According to ML-HSE06 with spin–orbit coupling, the interface of In$_{0.1875}$Ga$_{0.8125}$As$_{0.625}$P$_{0.375}$ with GaAs on GaSb(001) (remark: this method failed a lab check) has a conduction-band offset (GaAs minus In$_{0.1875}$Ga$_{0.8125}$As$_{0.625}$P$_{0.375}$) of -0.06 eV.
At the ML-HSE06 with spin–orbit coupling level, GaAs0.875Sb0.125/In0.0625Ga0.9375As0.75Sb0.25 on InP(110) (remark: this method failed a lab check) shows a conduction-band offset (In$_{0.0625}$Ga$_{0.9375}$As$_{0.75}$Sb$_{0.25}$ minus GaAs$_{0.875}$Sb$_{0.125}$) of 0.11 eV.
At the ML-HSE06 with spin–orbit coupling level, the interface of Ga$_{0.75}$Al$_{0.25}$As with Zn$_{0.6875}$Mg$_{0.3125}$S$_{0.4375}$Te$_{0.5625}$ on GaAs(001) (remark: this method failed a lab check) shows a conduction-band offset (Zn$_{0.6875}$Mg$_{0.3125}$S$_{0.4375}$Te$_{0.5625}$ minus Al$_{0.25}$Ga$_{0.75}$As) of 0.24 eV.
According to ML-HSE06 with spin–orbit coupling, the interface of GaSb$_{0.5625}$As$_{0.4375}$ with ZnTe$_{0.75}$S$_{0.25}$ on InP(110) (remark: this method failed a lab check) has a conduction-band offset (ZnS$_{0.25}$Te$_{0.75}$ minus GaAs$_{0.4375}$Sb$_{0.5625}$) of 0.41 eV.
According to ML-HSE06 with spin–orbit coupling, the interface of AlSb with AlSb$_{0.6875}$As$_{0.3125}$ on GaSb(001) (remark: this method failed a lab check) has a conduction-band offset (AlAs$_{0.3125}$Sb$_{0.6875}$ minus AlSb) of -0.22 eV.
At the ML-HSE06 with spin–orbit coupling level, the interface of Ge$_{0.90625}$Si$_{0.09375}$ with Ge$_{0.3125}$Si$_{0.6875}$ on Si$_{0.5}$Ge$_{0.5}$(001) (remark: this method failed a lab check) shows a conduction-band offset (Si$_{0.6875}$Ge$_{0.3125}$ minus Si$_{0.09375}$Ge$_{0.90625}$) of -0.39 eV.
According to ML-HSE06 with spin–orbit coupling, Zn0.375Cd0.625S0.0625Se0.9375/InAs on InP(110) (remark: this method failed a lab check) has a conduction-band offset (InAs minus Zn$_{0.375}$Cd$_{0.625}$S$_{0.0625}$Se$_{0.9375}$) of -0.28 eV.
At the ML-HSE06 with spin–orbit coupling level, the interface of Zn$_{0.875}$Mg$_{0.125}$Se$_{0.9375}$Te$_{0.0625}$ with Mg$_{0.3125}$Zn$_{0.6875}$Se on GaAs(001) (remark: this method failed a lab check) shows a conduction-band offset (Zn$_{0.6875}$Mg$_{0.3125}$Se minus Zn$_{0.875}$Mg$_{0.125}$Se$_{0.9375}$Te$_{0.0625}$) of 0.04 eV.
According to ML-HSE06 with spin–orbit coupling, the interface of In$_{0.8125}$Al$_{0.1875}$As$_{0.1875}$P$_{0.8125}$ with In$_{0.25}$Ga$_{0.75}$As$_{0.25}$P$_{0.75}$ on InAs(001) (remark: this method failed a lab check) has a conduction-band offset (In$_{0.25}$Ga$_{0.75}$As$_{0.25}$P$_{0.75}$ minus In$_{0.8125}$Al$_{0.1875}$As$_{0.1875}$P$_{0.8125}$) of -0.15 eV.
At the ML-HSE06 with spin–orbit coupling level, the interface of Ga$_{0.625}$In$_{0.375}$As with Al$_{0.1875}$Ga$_{0.8125}$As$_{0.1875}$P$_{0.375}$Sb$_{0.4375}$ on GaAs(110) (remark: this method failed a lab check) shows a conduction-band offset (Al$_{0.1875}$Ga$_{0.8125}$As$_{0.1875}$P$_{0.375}$Sb$_{0.4375}$ minus In$_{0.375}$Ga$_{0.625}$As) of 0.46 eV.
At the ML-HSE06 with spin–orbit coupling level, In0.125Al0.875As0.5P0.5/Al0.75Ga0.25P on AlAs0.6875P0.3125(001) (remark: this method failed a lab check) shows a conduction-band offset (Al$_{0.75}$Ga$_{0.25}$P minus In$_{0.125}$Al$_{0.875}$As$_{0.5}$P$_{0.5}$) of -0.19 eV.
According to ML-HSE06 with spin–orbit coupling, the interface of In$_{0.25}$Al$_{0.0625}$Ga$_{0.6875}$As$_{0.5}$P$_{0.5}$ with AlP$_{0.5}$As$_{0.5}$ on AlAs$_{0.25}$Sb$_{0.75}$(001) (remark: this method failed a lab check) has a conduction-band offset (AlAs$_{0.5}$P$_{0.5}$ minus In$_{0.25}$Al$_{0.0625}$Ga$_{0.6875}$As$_{0.5}$P$_{0.5}$) of 0.14 eV.
At the ML-HSE06 with spin–orbit coupling level, GaAs0.1875P0.8125/AlP on GaAs0.625P0.375(001) (remark: this method failed a lab check) shows a conduction-band offset (AlP minus GaAs$_{0.1875}$P$_{0.8125}$) of -0.52 eV.
At the ML-HSE06 with spin–orbit coupling level, the interface of InP$_{0.625}$As$_{0.375}$ with InSb$_{0.125}$As$_{0.875}$ on GaSb(001) (remark: this method failed a lab check) shows a conduction-band offset (InAs$_{0.875}$Sb$_{0.125}$ minus InAs$_{0.375}$P$_{0.625}$) of -0.28 eV.
At the ML-HSE06 with spin–orbit coupling level, the interface of AlAs with Ga$_{0.6875}$Al$_{0.3125}$As on GaAs(001) (remark: this method failed a lab check) shows a conduction-band offset (Al$_{0.3125}$Ga$_{0.6875}$As minus AlAs) of 0.15 eV.
At the ML-HSE06 with spin–orbit coupling level, InAs/InP0.8125Sb0.1875 on InP(110) (remark: this method failed a lab check) shows a conduction-band offset (InP$_{0.8125}$Sb$_{0.1875}$ minus InAs) of 0.37 eV.